Approximate values: calculated results with some random noise added.

Within the approximate r²SCAN approximation, the vacancy formation energy for vacancy-mediated Pd diffusion on the Ni sublattice in Ni (nickel) takes the value about 1.7 eV.
What does approximate r²SCAN give for the vacancy formation energy of vacancy-mediated In diffusion on the Ir sublattice in Ir (iridium)? 1.67 eV.
The approximate r²SCAN value of the vacancy formation energy for vacancy-mediated In diffusion on the Ti sublattice in hcp titanium is about 1.90 eV.
If approximate r²SCAN is used for vacancy-mediated Pd diffusion on the Ir sublattice in Ir (iridium), the resulting vacancy formation energy is about 2.2 eV.
If approximate r²SCAN is used for vacancy-mediated vanadium diffusion on the Rh sublattice in Rh (metallic rhodium), the resulting vacancy formation energy is 1.5 eV.
